ML-r2SCAN + SOC gives HfMgTi2AlSn2Ir3 (F-43m) a spin splitting Δ_CB of 0.1 meV.
ML-r2SCAN+rVV10 predicts that Ca9Ni3P2C4 (C2) has a reflectivity (650 nm) of 33.4 %.
ML-r2SCAN shifted to the HSE06 gap + SOC gives ordered K0.8Cs0.2I (I4/m) a refractive index at 589 nm of 1.76.
ML-r2SCAN+rVV10 gives Ca2ZnTe2F2 (P-4m2) a hole effective mass m_h* in the (001) plane of 0.46 m_0.